Properties predicted by machine learning for possibly hypothetical materials

compound, symmetry, system, functional, remark, result
CoHfZr metallic glass (atomic ratio Co:Hf:Zr = 60:31:9), -, -, ML-r2SCAN, a learned potential made the glass, formation energy -0.13 eV/atom
RhPd3Si4, "Pm, monoclinic", -, ML-r2SCAN, -, shear modulus 75 GPa
cubic BaF2 (110) grown on tetragonal Ba2HfS4 (001), -, -, ML-r2SCAN+rVV10, this method failed a lab check, work of separation 0.62 J/m²
AlSiN3, "Pnma, orthorhombic", "Va_{N}× center, N-rich", ML-r2SCAN, -, formation energy 3.08 eV
K3(SH)S, P21/c, -, ML-r2SCAN+rVV10, -, shear modulus 8.0 GPa
amorphous Hf38Li38Al24 oxide, -, -, ML-r2SCAN+rVV10, a learned potential made the glass, density 6.05 g/cm³
Gd on top of H-terminated diamond (100), -, -, ML-r2SCAN with HSE06 band edges, this method failed a lab check; 4f levels left out, electron barrier 3.67 eV
monolayer SnS2 on Hf(0001), -, -, ML-r2SCAN+rVV10 with HSE06 band edges, this method failed a lab check, electron barrier 1.11 eV
Sb3F8, "P2_1/c, monoclinic", "(010) facet, from the bulk band edges", ML-HSE06, -, ionization energy 7.94 eV
RbNa(NO3)2, Pc, -, ML-HSE06, -, predicted band gap 5.35 eV
SrCoGe, I41md, (100) surface, ML-r2SCAN, -, surface energy 0.90 J/m²
Ti5MoB4O2N2, "R-3m, rhombohedral", -, ML-r2SCAN, -, shear modulus 173 GPa
Ni4B3 on AlGaAs2(001), -, -, ML-r2SCAN with HSE06 band edges, this method failed a lab check, electron barrier 0.91 eV
Sr2O(CN2), "C2/c, monoclinic", -, ML-r2SCAN, -, predicted band gap 4.07 eV
Zn2Si2SbAs3, C2, "Sn on Sb's site, in the growth that favours it most", ML-r2SCAN with HSE06 band edges, further charges may be stable, formation energy with Fermi level in mid gap 0.53 eV
CaHf0.5Zr0.5O3/PbHfO3 heterojunction grown on PbSnO3(001), -, -, an ML model of a dielectric-dependent hybrid with spin–orbit coupling, this method failed a lab check, electron barrier from the first layer into the second -1.66 eV
Al (aluminum), "P6_3/mmc, hexagonal", single tungsten impurity atom, ML-r2SCAN, -, heat of solution from its element 0.09 eV
HfRh3 on top of c-BN (001), -, -, ML-r2SCAN, -, interface energy 3.80 J/m²
W3Pb on an Al2O3 substrate, -, -, ML-r2SCAN, a learned potential made the glass, unrelaxed work of separation 0.39 J/m²
TaN (100)/1L-HfSe2, -, -, ML-r2SCAN+rVV10, -, unrelaxed work of separation 1.52 J/m²
ScNi, Pmma, (100) surface, ML-r2SCAN, -, surface energy 1.52 J/m²
amorphous Ge86Hf9Ba5 oxynitride with 94% N, -, -, ML-r2SCAN+rVV10, a learned potential made the glass, formation energy -0.55 eV/atom
P2CrIrO8, "Cmmm, orthorhombic", -, ML-HSE06, -, electronic permittivity 4.77
β-Al1.25In0.25Ga0.5O3/β-AlIn0.5Ga0.5O3 on β-Ga2O3(010), -, -, an ML model of a dielectric-dependent hybrid with spin–orbit coupling, this method failed a lab check, hole barrier from the first layer into the second -0.09 eV